# Approximate values from a learned model for possibly hypothetical materials

- glassy GaGeSiSeS (atomic ratio Ga:Ge:Si:Se:S = 14:12:21:42:11): ML-r2SCAN+D3 (remark: a learned potential made the glass) predicted bandgap energy with band tails omitted 1.8 eV
- Ni$_{2}$B(101)/InGaAs$_{2}$(001) [zincblende (100)] interface: ML-r2SCAN+rVV10 (remark: this method failed a lab check) separation work 2.2 J/m2